Machine-learning estimates, not calculations

monoclinic ZrO2, La on Zr's site next to W on Zr's site / ML-HSE06 (remark: shallow levels aren't counted) / +1/0 thermodynamic level (from VBM) 3.17 eV
α-Al2O3, B on Al's site next to Sc on Al's site / ML-estimated HSE06 (remark: shallow levels aren't counted) / ε(-3/-4) referenced to the valence band edge 7.99 eV
zinc-blende SiGe, Br on Si's site next to Mg on Ge's site, an ordered alloy / ML-HSE06 (remark: shallow levels aren't counted) / +1/-1 level, VBM-referenced 0.72 eV
zinc-blende ZnS, O on S's site next to a vacancy of Zn / surrogate HSE06 (remark: shallow levels aren't counted) / energy of the +2/+1 transition above the valence band top 0.07 eV
m-HfO2, complex of substitutional Se on the O site and an extra Cu atom between lattice sites at nearest-neighbour separation / ML-HSE06 (remark: shallow levels aren't counted) / ε(+8/+6) − E_V 0.37 eV
wurtzite AlN (P63mc), complex of an iron atom occupying an aluminum site and zirconium replacing an aluminum atom / estimated HSE06 (remark: shallow levels aren't counted) / ε(0/-1) referenced to the valence band edge 4.84 eV
α-quartz SiO2, nearest-neighbor pair of a vacancy on the oxygen site and zinc at a silicon site / surrogate HSE06 (remark: shallow levels aren't counted) / ε(+2/+1) − E_V 0.19 eV
HfZrO4 (Pc), titanium replacing a zirconium atom beside tantalum at a hafnium site, an ordered alloy / ML-HSE06 (remark: shallow levels aren't counted) / transition level above valence band (+1/0) 3.61 eV
β-Si3N4, Lu atom occupying a Si site next to an O_N substitution / ML-estimated HSE06 (remark: shallow levels aren't counted) / transition level for -2/-4 relative to the VBM 5.61 eV
rhombohedral LaAlO3, Ga substituting for Al next to Hf replacing a La atom / estimated HSE06 (remark: shallow levels aren't counted) / transition level for +2/+1 relative to the VBM 0.09 eV
B1 MgO, 1NN complex of the B_Mg substitutional defect with one P atom in place of a host O atom / estimated HSE06 (remark: shallow levels aren't counted) / transition level for +4/+2 relative to the VBM 1.49 eV
rutile SnO2, O on Sn's site next to Sc on Sn's site / ML-estimated HSE06 (remark: shallow levels aren't counted) / 0/-1 level, VBM-referenced 1.65 eV